Rough figures, taken from calculations and perturbed at random

Task: estimate the approximate hybrid DFT (HSE06) result for Y on Hf's site next to a vacancy of O in monoclinic HfO2 (P21/c).
Answer: binding energy of the complex (> 0 is attractive) for neutral pair from neutral constituents 4.04 eV

Task: estimate the approximate hybrid DFT (HSE06) result for a Ga substitutional adjacent to an In substitutional (Ga_Si–In_Si) in diamond cubic silicon (Fd3̄m).
Answer: binding energy of the complex (> 0 is attractive) for neutral pair from neutral constituents 0.86 eV

Q: What does approximate hybrid DFT (HSE06) give for an Y dopant on an Al site adjacent to an O monovacancy (Y_Al–V_O) in alpha-alumina?
A: The binding energy of the complex (> 0 is attractive) for (Y_Al–V_O)⁺² formed from Y_Al⁰ + V_O⁺² is 0.62 eV.

Q: What does approximate hybrid DFT (HSE06) give for an Al dopant on a Zr site adjacent to an Al dopant on a Zr site (Al_Zr–Al_Zr) in baddeleyite (zirconia)?
A: The binding energy of the complex (> 0 is attractive) for Fermi energy at the conduction band edge is -0.05 eV.